ML estimates for materials that may not exist (not calculations)

ML-r2SCAN meta-GGA predicts that RaIn2Si3O10 [P21/m] has an electron Frohlich coupling of 2.2.
ML-r2SCAN+rVV10 and r2SCAN gives Ag16Cu8P8PoS31 [No. 1] an electron Frohlich coupling of 0.5.
ML-r2SCAN meta-GGA predicts that Rb4Li28Sn3Pb3O28 [No. 71] has an electron Frohlich coupling of 2.7.
ML-r2SCAN meta-GGA predicts that Rb4CdV5O15Cl [No. 75] has an electron Frohlich coupling of 12.
ML-r2SCAN meta-GGA predicts that Na4Ca2TiRe2O10 [No. 8] has an electron Frohlich coupling of 4.
ML-r2SCAN meta-GGA gives Ba4AgAuO6 [No. 63] an electron Frohlich coupling of 4.
ML-r2SCAN meta-GGA gives Ca2As2O7 [No. 14] an electron Frohlich coupling of 2.7.
ML-r2SCAN meta-GGA gives CaSi2O5 [No. 15] an electron Frohlich coupling of 2.0.
ML-r2SCAN meta-GGA gives CaV2Se6 [No. 15] an electron Frohlich coupling of 1.3.
ML-r2SCAN meta-GGA gives MgBiVO5 [No. 2] an electron Frohlich coupling of 5.
ML-r2SCAN meta-GGA gives Cs3Mg6AlFe2O12 [R-3m] an electron Frohlich coupling of 8.
ML-r2SCAN meta-GGA gives CaGe2O5 [No. 15] an electron Frohlich coupling of 1.6.
ML-r2SCAN meta-GGA predicts that Rb4MgV5O15Br [No. 75] has an electron Frohlich coupling of 13.
ML-r2SCAN meta-GGA gives LiMgCd3InO6 [No. 5] an electron Frohlich coupling of 1.1.
ML-r2SCAN+rVV10 and r2SCAN predicts that Tl4CeS4 [No. 12] has an electron Frohlich coupling of 7.
ML-r2SCAN meta-GGA predicts that CaMg7O8 [P3m1] has an electron Frohlich coupling of 1.6.
ML-r2SCAN meta-GGA predicts that Ba4Al2GaAg2S9 [I-42m] has an electron Frohlich coupling of 2.1.
ML-r2SCAN+rVV10 and r2SCAN predicts that Ba2(BF4)F3 [No. 62] has an electron Frohlich coupling of 5.
ML-r2SCAN meta-GGA gives ScAsO3 [R3m] an electron Frohlich coupling of 2.3.
ML-r2SCAN meta-GGA predicts that RbSiH3 [No. 62] has an electron Frohlich coupling of 3.1.
ML-r2SCAN meta-GGA gives Li2TaPaO6 [No. 99] an electron Frohlich coupling of 9.
ML-r2SCAN meta-GGA gives SrSiP2 [C2/c] an electron Frohlich coupling of 1.0.
ML-r2SCAN meta-GGA gives K3Nb3O6(BiO3)2 [No. 157] an electron Frohlich coupling of 3.0.
ML-r2SCAN meta-GGA gives ZnAlP2 [P-4m2] an electron Frohlich coupling of 0.36.
ML-r2SCAN meta-GGA predicts that MgBeSi2As4 [No. 82] has an electron Frohlich coupling of 0.16.
ML-r2SCAN+rVV10 and r2SCAN gives NH4Be2(YO3)Cl2 [No. 146] an electron Frohlich coupling of 3.1.
ML-r2SCAN meta-GGA predicts that YCu2Pt2F15 [No. 12] has an electron Frohlich coupling of 9.
ML-r2SCAN+rVV10 and r2SCAN gives BaRa16Sr7S24 [No. 4] an electron Frohlich coupling of 2.2.
ML-r2SCAN meta-GGA predicts that GaSi3C3N [Pm] has an electron Frohlich coupling of 0.5.
ML-r2SCAN meta-GGA gives Mg2BSbO6 [No. 146] an electron Frohlich coupling of 1.7.
ML-r2SCAN meta-GGA predicts that K2Pd(CO3)2 [C2/m] has an electron Frohlich coupling of 7.
ML-r2SCAN meta-GGA gives Pb3Zr2TiSe9 [No. 8] an electron Frohlich coupling of 2.1.